Within ML-r2SCAN, without spin-orbit coupling, over all directions, ZrMo2O8 [C2/c] is found to have an electron band mass of 1.9 m0.